{"formula": "VMg2F6", "sg": "P4_2/mnm", "xc": "ML-HSE", "estimated electronic band gap [eV]": 3.9}
{"formula": "In4SrBrCl2F3", "sg": "Cmmm", "xc": "ML-r2SCAN+rVV10", "mh [m_e]": 0.8}
{"formula": "Ni9Ta2Mg9O26", "sg": "Pm", "xc": "ML-GGA-PBEsol", "estimated electronic band gap [eV]": 0.0}
{"formula": "In3As2P", "sg": "I-4m2", "xc": "ML-HSE", "optical dielectric constant": 11}
{"formula": "amorphous Sb21Si14Te7Se58", "xc": "ML-r2SCAN+D3", "remark": "a learned potential made the glass", "ΔE_form [eV per atom]": -0.3}
{"formula": "Sn8CoZn2", "sg": "P4/mmm", "xc": "ML-r²SCAN", "formation energy from the elements [eV per atom]": 0.2}
{"formula": "Ta2Sr3O8", "sg": "R-3m", "xc": "ML-r2SCANh", "remark": "without LO-TO splitting", "highest Γ-point phonon frequency [1/cm]": 894}
{"formula": "ThP2O6F2", "sg": "P4/nmm", "xc": "ML-r2SCAN+rVV10", "mh [m_e]": 2.5}
{"formula": "a-Ti13Nb9.8Ge8.9O68.3", "xc": "ML-r2SCAN+rVV10", "remark": "a learned potential made the glass", "per-atom formation energy [eV per atom]": -2.7}
{"formula": "La3Sn7 on Ge(110)", "xc": "ML-r²SCAN", "energy per unit interface area [J/m^2]": 0.2}
{"formula": "KGd(PdO3)2", "sg": "R-3", "case": "(0001) surface", "xc": "ML-r²SCAN", "IP [eV]": 3.8}
{"formula": "Sn2CuPtY", "sg": "I-4m2", "xc": "ML-r²SCAN", "ħω_p [eV]": 5.3}
{"formula": "SnRuNiCoSc2", "sg": "Fmmm", "case": "(1 1 1) face", "xc": "ML-RPBE", "RPBE ΔE_ads(*C) [eV]": 1.5}
{"formula": "Ba3PdIrO6", "sg": "C2/c", "case": "(20-1) surface, from the bulk band edges", "xc": "ML-HSE", "IP [eV]": 2.9}
{"formula": "Sn2TaBa", "sg": "Cmmm", "xc": "ML-r²SCAN", "estimated electronic band gap [eV]": 0.0}
{"formula": "molybdenum diphosphide", "sg": "P-6m2", "xc": "ML-r²SCAN", "estimated electronic band gap [eV]": 0.0}
{"formula": "Bi3RhCa", "sg": "Amm2", "xc": "ML-r²SCAN", "remark": "without LO-TO splitting", "highest Γ-point phonon frequency [1/cm]": 189}
{"formula": "a-GeAsTeSe (atomic ratio Ge:As:Te:Se = 17:13:15:55)", "xc": "ML-r2SCAN+D3", "remark": "a learned potential made the glass", "ΔE_form [eV per atom]": -0.1}
{"formula": "AlZr2", "sg": "I4/mmm", "case": "(0 0 1) face", "xc": "ML-r²SCAN", "surface energy σ [J/m^2]": 1.7}
{"formula": "GaP/InP interface, coherently strained to (001)-oriented GaAs", "xc": "ML-HSE06+SOC", "remark": "this method failed a lab check", "Ec(InP) - Ec(GaP) [eV]": -0.2}
{"formula": "Ni(111) on Ti-ended Ti2SnC(0001) (211 MAX structure)", "xc": "ML-r2SCAN+rVV10", "remark": "this method failed a lab check", "interface separation energy [J/m^2]": 5.3}
{"formula": "LaNb3O9", "sg": "R3m", "xc": "ML-r2SCAN+U", "shear modulus G [GPa]": 57}
{"formula": "amorphous Si66Sn34 oxide", "xc": "ML-r2SCAN+rVV10", "remark": "a learned potential made the glass", "elastic modulus (E) [GPa]": 70}
{"formula": "monolayer PdSe2 on Sb(0001)", "xc": "ML-r2SCAN+rVV10", "unrelaxed work of adhesion [J/m^2]": 0.3}
{"formula": "ZnMg3Ba2O8", "sg": "Pm", "xc": "ML-r2SCAN+rVV10", "formation energy from the elements [eV per atom]": -2.3}
{"formula": "MgLiP", "sg": "P6_3/mmc", "xc": "ML-r2SCAN+rVV10", "average electron effective mass [m_e]": 0.4}
{"formula": "Mg7Si6PoF42", "sg": "R-3", "case": "(01-12) face", "xc": "ML-r²SCAN", "surface energy σ [J/m^2]": 0.6}
{"formula": "MgCu2GeTe4", "sg": "I-42m", "case": "aluminum on the germanium site", "xc": "ML-r2SCAN+rVV10 with HSE06 band edges", "remark": "further charges may be stable", "transition level ε(+/0) measured from the VBM [eV]": 0.0}
{"formula": "tungsten sulfoselenide", "sg": "P-3m1", "case": "(10-10) face", "xc": "ML-r2SCAN+rVV10", "IP [eV]": 5.2}
{"formula": "gallium oxide", "sg": "C2/m", "case": "magnesium on the gallium site, in the growth regime where the defect forms most readily", "xc": "ML-r2SCAN with HSE06 band edges", "remark": "further charges may be stable", "defect formation enthalpy with the Fermi energy at midgap [eV]": 1.1}
{"formula": "MoBi6O9Cl6", "sg": "P2_1/m", "case": "(1 0 2) face", "xc": "ML-r²SCAN", "IP [eV]": 6.9}
{"formula": "CsNa2MnO4", "sg": "I-42m", "case": "(100) surface, from the bulk band edges", "xc": "ML-HSE", "IP [eV]": 5.9}